A fitted model's guesses:

1. KGdGeO$_4$(001) surface (P2$_1$), from the bulk band edges: ML-DFT-HSE06 valence band maximum below the vacuum level 5.56 eV
2. SrGa$_2$SiO$_3$N$_2$(011) surface (P2$_1$2$_1$2$_1$), from the bulk band edges: ML-DFT-HSE06 valence band maximum below the vacuum level 6.42 eV
3. AgP$_3$O$_8$(011) surface (Ibam), from the bulk band edges: ML-DFT-r2SCAN valence band maximum below the vacuum level 7.98 eV
4. LiTlCdO$_3$(111) surface (P2$_1$/m), from the bulk band edges: ML-DFT-HSE06 valence band maximum below the vacuum level 6.48 eV
5. Rb$_4$Re$_2$O$_9$(001) surface (P1), from the bulk band edges: ML-DFT-HSE06 valence band maximum below the vacuum level 5.97 eV
6. La$_5$Ir$_2$O$_{12}$(010) surface (C2/m), from the bulk band edges: ML-DFT-HSE06 valence band maximum below the vacuum level 3.86 eV
7. SnTiO4 (I41md), (110) surface, from the bulk band edges: ML-DFT-HSE06 valence band maximum below the vacuum level 8.76 eV
8. KLuCdTe$_3$(010) surface (Cmcm), from the bulk band edges: ML-r2SCAN+rVV10 valence band maximum below the vacuum level 3.26 eV
9. AgBe2GaSe2S2 (Cm), (010) facet, from the bulk band edges: ML-DFT-HSE06 valence band maximum below the vacuum level 5.81 eV
10. CaGe(SO4)3 (R3c), (11-20) surface, from the bulk band edges: ML-DFT-HSE06 valence band maximum below the vacuum level 10.86 eV
11. B$_2$CTe(110) surface (I-42d), from the bulk band edges: ML-DFT-r2SCAN valence band maximum below the vacuum level 4.62 eV
12. Li$_2$Sc$_3$Ag$_4$Sb$_5$(21-1) surface (P-1), from the bulk band edges: ML-DFT-HSE06 valence band maximum below the vacuum level 4.19 eV
13. Sr2AlMoO6 (I4/mmm), (110) surface, from the bulk band edges: ML-DFT-HSE06 valence band maximum below the vacuum level 3.92 eV
14. Rb$_2$GeO$_3$(010) surface (P2$_1$2$_1$2$_1$), from the bulk band edges: ML-DFT-HSE06 valence band maximum below the vacuum level 4.75 eV
15. C$_{16}$H$_{14}$O$_6$(100) surface (Pba2), from the bulk band edges: ML-DFT-HSE06 valence band maximum below the vacuum level 6.27 eV
16. CH$_2$CoO$_3$(0001) surface (R-3), from the bulk band edges: ML-r2SCAN+U valence band maximum below the vacuum level 5.16 eV
17. MgCrO$_4$(10-14) surface (P3$_1$21), from the bulk band edges: ML-DFT-HSE06 valence band maximum below the vacuum level 9.24 eV
18. Rb$_2$TeSe$_2$(010) surface (Cmc2$_1$), from the bulk band edges: ML-DFT-HSE06 valence band maximum below the vacuum level 4.08 eV
19. K$_3$WO$_3$F$_3$(10-17) surface (R3), from the bulk band edges: ML-DFT-HSE06 valence band maximum below the vacuum level 6.91 eV
20. AgYSe$_2$(102) surface (I-42d), from the bulk band edges: ML-DFT-HSE06 valence band maximum below the vacuum level 6.29 eV
21. Ca$_2$CrBiW$_2$O$_{11}$(10-10) surface (P-6), from the bulk band edges: ML-DFT-HSE06 valence band maximum below the vacuum level 6.96 eV
22. Sm2MnNiGeO8 (C2/c), (100) surface, from the bulk band edges: ML-DFT-HSE06 (remark: 4f levels left out) valence band maximum below the vacuum level 6.35 eV
23. MgWO$_4$(001) surface (Cmcm), from the bulk band edges: ML-DFT-HSE06 valence band maximum below the vacuum level 8.64 eV
24. LaBiO$_2$I$_2$(2-1-16) surface (R3), from the bulk band edges: ML-DFT-r2SCAN valence band maximum below the vacuum level 6.28 eV
25. YZr$_6$N$_9$(021) surface (Cmcm), from the bulk band edges: ML-DFT-HSE06 valence band maximum below the vacuum level 5.42 eV
26. ErCuSe2 (P3m1), (01-12) surface, from the bulk band edges: ML-DFT-HSE06 (remark: 4f levels left out) valence band maximum below the vacuum level 5.33 eV
27. GeO$_2$(100) surface (Ibam), from the bulk band edges: ML-DFT-HSE06 valence band maximum below the vacuum level 10.16 eV
28. Cd2Fe3Sn2As7P3 (C2/c), (11-1) surface, from the bulk band edges: ML-DFT-HSE06 valence band maximum below the vacuum level 4.99 eV
29. Ba$_3$Fe$_2$RhO$_9$(11-20) surface (P-3m1), from the bulk band edges: ML-r2SCAN+U valence band maximum below the vacuum level 5.85 eV
30. C$_4$H$_{12}$GaNO(10-2) surface (P2$_1$/c), from the bulk band edges: ML-DFT-HSE06 valence band maximum below the vacuum level 6.43 eV
31. CuTaO$_3$F(001) surface (P-1), from the bulk band edges: ML-DFT-r2SCAN valence band maximum below the vacuum level 7.28 eV
32. Na3Y2Zr2TaO11 (Pmn21), (011) surface, from the bulk band edges: ML-DFT-r2SCAN valence band maximum below the vacuum level 5.68 eV